Rough figures, taken from calculations and perturbed at random.

The approximate r2SCAN with HSE06 band edges functional places the n-type Schottky barrier for a Zr3Au contact on 4H-SiC (000-1) (remark: this method failed its lab check) at about 0.72 eV.
Based on approximate r2SCAN+rVV10 with HSE06 band edges, the n-type Schottky barrier for P21/m MoTe2(001) on P-3m1 HfS2(0001) (remark: this method failed a lab check: a barrier's change between two metals on one substrate) is estimated at about 0.15 eV.
This section concerns monolayer SnS2 on graphite (remark: this method failed a lab check: a barrier's change between two contacts, against spectra), whose n-type Schottky barrier in approximate r2SCAN+rVV10 with HSE06 band edges is about 0.4 eV.
Note on a MnSi contact on Si (001), with segregated Ba (remark: this method failed its lab check): n-type Schottky barrier with approximate r2SCAN with HSE06 band edges is 0.64 eV.
Entry for RhSi on ZnTe(110) (remark: this method failed a lab check: a barrier's change between two contacts on one III–V crystal; this method failed a lab check: a barrier's change between two nitrides or other such compounds on Si or Ge): approximate r2SCAN with HSE06 band edges n-type Schottky barrier = about 1.12 eV.
Approximate r2SCAN with hybrid band edges predicts the conduction band offset (insulator relative to the semiconductor) for the a-Nb0.9Si0.1O2.45/single-layer MoSe2 heterojunction (remark: a learned potential made the glass; this method failed its lab check) to be about -0.4 eV.
For a Pt3Pb contact on GaN (000-1) (remark: this method failed its lab check), we find the approximate r2SCAN with HSE06 band edges n-type Schottky barrier to be 2.1 eV.
[approximate r2SCAN+rVV10 with HSE06 band edges] The n-type Schottky barrier for Cu (111)/MgO (001) (rock salt structure) is 3.59 eV.
The approximate r2SCAN with HSE06 band edges data give the n-type Schottky barrier for ScNi on AlAs(001) (remark: this method failed its lab check) as 0.03 eV.
As for Zn (0001)/HfSiO4 (101) (zircon structure), the n-type Schottky barrier with approximate r2SCAN+rVV10 with HSE06 band edges comes out at 3.3 eV.
Estimated n-type Schottky barrier for monolayer Sb2Te3 on Os(10-10) (remark: the sheet didn't stay whole; this method failed a lab check: a barrier's change between two contacts, against spectra) (approximate r2SCAN+rVV10 with HSE06 band edges): about -0.2 eV.
With approximate r2SCAN with HSE06 band edges, the n-type Schottky barrier for NbZn3 on AlGaN2(0001) (remark: this method failed its lab check) is about 1.93 eV.
The approximate r2SCAN+rVV10 with HSE06 band edges result for the n-type Schottky barrier of a Cu3Ge (001) (Pmmn) contact on CsO (010) (Immm) (remark: this method failed a lab check: a barrier's change between two metals on one substrate) is about 2.44 eV.
We consider Nb (110)/HfSiO4 (101) (zircon structure), for which the approximate r2SCAN+rVV10 with HSE06 band edges n-type Schottky barrier is about 2.9 eV.
Our approximate r2SCAN+rVV10 with HSE06 band edges estimate of the n-type Schottky barrier for a WN (10-12) (P-6m2) contact on ZnAl2Se4 (100) (I-4) (remark: this method failed a lab check: a barrier's change between two metals on one substrate) is about 1.91 eV.
Q: What is the approximate r2SCAN+rVV10 with HSE06 band edges n-type Schottky barrier for Ir (001)/MgTiO3 (0001) (ilmenite structure)? A: about 2.56 eV.
